{"formula": "Pd6CuSb", "sg": "P4/mmm, tetragonal", "xc": "ML-r²SCAN", "Im ε_inter at ħω = 3 eV": 11.8}
{"formula": "V3Mg2Rh", "sg": "P6/mmm, hexagonal", "xc": "ML-r²SCAN", "Im ε_inter at ħω = 3 eV": 14.8}
{"formula": "PtPdFe4", "sg": "F-43m, cubic", "xc": "ML-r²SCAN", "Im ε_inter at ħω = 3 eV": 16.5}
{"formula": "Ga4Zn12Ca3", "sg": "Cm, monoclinic", "xc": "ML-r²SCAN", "Im ε_inter at ħω = 3 eV": 14.8}
{"formula": "Co2RuLa", "sg": "Fm-3m, cubic", "xc": "ML-r²SCAN", "Im ε_inter at ħω = 3 eV": 16.7}
{"formula": "La8Si3Sb3", "sg": "C2, monoclinic", "xc": "ML-r2SCAN+rVV10", "Im ε_inter at ħω = 3 eV": 11.9}
{"formula": "Al2Zn4Cd4Si3Ag3", "sg": "Pm", "xc": "ML-r²SCAN", "Im ε_inter at ħω = 3 eV": 19.8}
{"formula": "SnMg4PSe2", "sg": "P2/m, monoclinic", "xc": "ML-r2SCAN+rVV10", "Im ε_inter at ħω = 3 eV": 7.9}
{"formula": "Ba5Ga5Si", "sg": "P-6m2", "xc": "ML-r²SCAN", "Im ε_inter at ħω = 3 eV": 14.6}
{"formula": "NiCuSr2N2", "sg": "Pmmm, orthorhombic", "xc": "ML-r²SCAN", "Im ε_inter at ħω = 3 eV": 5.67}
{"formula": "MgZrNiZn", "sg": "F-43m", "xc": "ML-r²SCAN", "Im ε_inter at ħω = 3 eV": 14.8}
{"formula": "YPtZnGa2", "sg": "I-4m2", "xc": "ML-r²SCAN", "Im ε_inter at ħω = 3 eV": 10.3}